Estimates for ideal, clean interfaces

Nb4N5 (100)/Cd (10-10) stack
functional: surrogate r²SCAN+rVV10
ideal work of separation (W_sep): 1.29 J/m^2

F-43m GaP(111)A on P-3m1 CaZn2P2(0001)
functional: surrogate r²SCAN+rVV10
ideal work of separation (W_sep): 1.14 J/m^2

CuAu (101)/CrB (010) stack
functional: surrogate r²SCAN+rVV10
ideal work of separation (W_sep): 3.31 J/m^2

interface between Ta (110) and Ti-terminated Ti5Si3 (10−11)
functional: surrogate r²SCAN+rVV10
remark: this method has passed no lab check, and failed one on pairs that react
separation work: 4.12 J/m^2

interface between Al (001) and KCl (110)
functional: surrogate r²SCAN+rVV10
remark: this method failed a lab check: a work of adhesion's change between two substrates
separation work: 0.33 J/m^2

Ni3P (110)/As2Se3 (010) stack
functional: surrogate r²SCAN+rVV10
remark: this method failed a lab check: work of separation
ideal work of separation (W_sep): 0.97 J/m^2

Fm-3m Li3Sb(100) on P42/nmc ZrO2(100)
functional: surrogate r²SCAN+rVV10
ideal work of separation (W_sep): 1.37 J/m^2

interface between Ga (010) and Y2SiO5 (001)
functional: surrogate r²SCAN+rVV10
remark: this method failed a lab check: a work of adhesion's change between two substrates
separation work: 0.92 J/m^2